ML-r²SCAN predicts that intermetallic Au2Ni3Cu (P63/mmc) has a plasmonic quality factor −ε_1/ε_2 at 633 nm of 0.54.